Surrogate-model predictions

Formula  Space group  Case  Functional  Remark  Result
wurtzite gallium mononitride  P6_3mc  substitutional aluminum on the gallium site complexed with an interstitial oxygen atom  estimated HSE  shallow levels aren't counted  donor level (+1/0) above Ev 0.35 eV
diamond-cubic germanium  -  diffusion of interstitial cobalt, q = +3  estimated HSE  -  migration barrier 0.77 eV
monoclinic gallium sesquioxide  -  substitutional lutetium on the gallium site complexed with substitutional silicon on the gallium site  ML-HSE  -  pair binding energy (EF at midgap, isolated defects minus complex) 0.08 eV
zircon-type hafnium(IV) silicate  -  substitutional carbon on the hafnium site complexed with substitutional sulfur on the oxygen site  ML-HSE  shallow levels aren't counted  transition level (-3/-4) above Ev 6.16 eV
2H-tungsten(IV) sulfide  P6_3/mmc  substitutional calcium on the tungsten site complexed with substitutional silicon on the tungsten site  ML-estimated HSE  -  pair binding energy (neutral pair from neutral constituents, isolated defects minus complex) 1.14 eV
rhombohedral LaAlO3  R-3c  N on O's site next to W on La's site  estimated HSE  -  pair binding energy (N_{O}⁺¹ + W_{La}⁺³ → (N_{O}–W_{La})⁺⁴, isolated defects minus complex) 0.46 eV
h-boron nitride  P6_3/mmc  substitutional titanium on the boron site complexed with a nitrogen vacancy  ML-estimated HSE  shallow levels aren't counted  double donor level (+2/+1) above Ev 0.76 eV
hafnium zirconate  Pc  substitutional aluminum on the zirconium site complexed with an interstitial lithium atom, compositionally ordered alloy  surrogate HSE  -  pair binding energy (Al_{Zr}⁻¹ + Li_{i}⁺¹ → (Al_{Zr}–Li_{i})⁰, isolated defects minus complex) 0.86 eV
m-zirconium(IV) oxide  -  substitutional hafnium on the zirconium site complexed with an interstitial manganese atom  ML-estimated HSE  -  pair binding energy (Hf_{Zr}⁰ + Mn_{i}⁰ → (Hf_{Zr}–Mn_{i})⁰, isolated defects minus complex) 0.04 eV
wurtzite ZnO  P63mc  Cd on Zn's site next to P on Zn's site  surrogate HSE  -  pair binding energy (Cd_{Zn}⁰ + P_{Zn}⁺³ → (Cd_{Zn}–P_{Zn})⁺³, isolated defects minus complex) 0.23 eV
monoclinic hafnium(IV) oxide  -  substitutional niobium on the hafnium site complexed with an interstitial chromium atom  surrogate HSE  -  pair binding energy (Nb_{Hf}⁺¹ + Cr_{i}⁺³ → (Nb_{Hf}–Cr_{i})⁺⁴, isolated defects minus complex) -0.53 eV
3C-carborundum  -  substitutional germanium on the silicon site complexed with substitutional oxygen on the silicon site  estimated HSE  -  pair binding energy (Ge_{Si}⁰ + O_{Si}⁺¹ → (Ge_{Si}–O_{Si})⁺¹, isolated defects minus complex) 0.13 eV
α-quartz SiO2  P3221  Ge on Si's site next to interstitial C  estimated HSE  -  pair binding energy (Ge_{Si}⁰ + C_{i}⁻¹ → (Ge_{Si}–C_{i})⁻¹, isolated defects minus complex) 0.87 eV
wurtzite AlN  P63mc  K on Al's site next to interstitial C  ML-HSE  shallow levels aren't counted  double acceptor level (-1/-2) below Ec 1.99 eV
zircon-type ZrSiO4  -  substitutional hafnium on the silicon site complexed with substitutional lanthanum on the zirconium site  ML-estimated HSE  shallow levels aren't counted  acceptor ionization energy (0/-1) 0.57 eV
anatase (titanium(IV) oxide)  -  substitutional carbon on the oxygen site complexed with substitutional iron on the titanium site  estimated HSE  shallow levels aren't counted  triple donor level (+3/+2) above Ev 2.78 eV
θ-aluminum(III) oxide  -  diffusion of interstitial tin, q = +2  estimated r²SCAN  -  migration barrier 1.21 eV
molybdenite (moly disulfide)  P6_3/mmc  substitutional carbon on the sulfur site complexed with substitutional tin on the molybdenum site  estimated HSE  -  pair binding energy (C_{S}⁰ + Sn_{Mo}⁻¹ → (C_{S}–Sn_{Mo})⁻¹, isolated defects minus complex) 0.61 eV
rutile tin(IV) oxide  P4_2/mnm  substitutional germanium on the tin site complexed with substitutional strontium on the tin site  estimated HSE  shallow levels aren't counted  acceptor ionization energy (0/-1) 0.99 eV
indium gallium zinc oxide  P2/m  substitutional hafnium on the indium site complexed with substitutional sodium on the gallium site, compositionally ordered alloy  ML-HSE  -  pair binding energy (Hf_{In}⁺¹ + Na_{Ga}⁰ → (Hf_{In}–Na_{Ga})⁺¹, isolated defects minus complex) 0.27 eV
cubic cadmium(II) telluride  -  substitutional boron on the cadmium site complexed with substitutional boron on the cadmium site  estimated HSE  -  pair binding energy (EF at midgap, isolated defects minus complex) -0.29 eV
zincblende SiGe  -  substitutional boron on the germanium site complexed with substitutional lithium on the germanium site, compositionally ordered alloy  ML-predicted HSE  shallow levels aren't counted  acceptor ionization energy (0/-1) 0.22 eV
ZB gallium monoarsenide  -  substitutional sulfur on the arsenic site complexed with an interstitial potassium atom  ML-predicted HSE  shallow levels aren't counted  transition level (+2/0) above Ev 1.14 eV
α-quartz germanium(IV) oxide  -  diffusion of interstitial copper, q = 0  ML-predicted HSE  -  migration barrier 0.25 eV
bixbyite diindium trioxide  -  diffusion of interstitial tellurium, q = 0  ML-estimated HSE  -  migration barrier 1.17 eV
wurtzite beryllium monoxide  -  diffusion of interstitial carbon, q = +4  estimated r²SCAN  -  migration barrier 2.6 eV
orthorhombic yttrium(III) fluoride  -  diffusion of interstitial barium, q = +2  ML-estimated r²SCAN  -  migration barrier 1.73 eV
La2O3  P-3m1  As migration by the interstitial mechanism, hexagonal, charge +1  surrogate r²SCAN  -  migration barrier 0.97 eV
YOF  R-3m  Sb migration by the interstitial mechanism, rhombohedral, charge +5  ML-estimated HSE  -  migration barrier 3.07 eV
β-Si3N4  P63/m  As on N's site next to Mg on Si's site  ML-HSE  shallow levels aren't counted  double donor level (+2/+1) above Ev 1.39 eV
α-calcium difluoride  -  substitutional rhenium on the calcium site complexed with an interstitial chromium atom  surrogate HSE  -  pair binding energy (Re_{Ca}⁰ + Cr_{i}⁰ → (Re_{Ca}–Cr_{i})⁰, isolated defects minus complex) 1.63 eV